| Crystal | Theory | Remark | ε_s |
|---|---|---|---|
| glassy SiO2–Al2O3–Y2O3 (59.2 mol% SiO2, 24.6 mol% Al2O3, 16.2 mol% Y2O3) | ML-DFT (r2SCAN) | a learned potential made the glass | 8.3 |
| amorphous Al43Y33Sr17Bi7 oxide | ML-DFT (r2SCAN) | a learned potential made the glass | 13.6 |
| amorphous Ge51As5Te26Se18 | ML-DFT (r2SCAN) | a learned potential made the glass | 26.1 |
| glassy Si0.72Al0.23B0.05O1.05N0.54 | ML-DFT (r2SCAN) | a learned potential made the glass | 6.18 |
| glassy HfO2–La2O3–Ta2O5 (97.4 mol% HfO2, 1.5 mol% La2O3, 1 mol% Ta2O5) | ML-DFT (r2SCAN) | a learned potential made the glass | 19.5 |
| glassy HfO2–Al2O3–TiO2 (79.3 mol% HfO2, 11.7 mol% Al2O3, 8.9 mol% TiO2) | ML-DFT (r2SCAN) | a learned potential made the glass | 17.7 |
| amorphous Zr48La35Ag17 oxide | ML-DFT (r2SCAN) | a learned potential made the glass | 24.1 |
| amorphous Zr75Si25 oxide | ML-DFT (r2SCAN) | a learned potential made the glass | 17.3 |
| glassy CaO–SiO2–Al2O3 (48.3 mol% CaO, 36.8 mol% SiO2, 14.9 mol% Al2O3) | ML-DFT (r2SCAN) | a learned potential made the glass | 8.8 |
| glassy Ge14Si17As21Te48 (at.%) | ML-DFT (r2SCAN) | a learned potential made the glass | 16.2 |
| amorphous Ge34Te59S7 | ML-DFT (r2SCAN) | a learned potential made the glass | 25.2 |
| glassy MgO–Al2O3 (70.1 mol% MgO, 29.9 mol% Al2O3) | ML-DFT (r2SCAN) | a learned potential made the glass | 9.2 |
| glassy ZrO2–Al2O3–HfO2–Y2O3 (39 mol% ZrO2, 15.6 mol% Al2O3, 31.2 mol% HfO2, 14.3 mol% Y2O3) | ML-DFT (r2SCAN) | a learned potential made the glass | 18.3 |
| glassy Ge24As62S14 (at.%) | ML-DFT (r2SCAN) | a learned potential made the glass | 16.4 |
| glassy Ta2O5–Bi2O3–TiO2 (46.8 mol% Ta2O5, 33.3 mol% Bi2O3, 19.8 mol% TiO2) | ML-DFT (r2SCAN) | a learned potential made the glass | 24.6 |
| amorphous Al56Sn37In7 oxide | ML-DFT (r2SCAN) | a learned potential made the glass | 11.6 |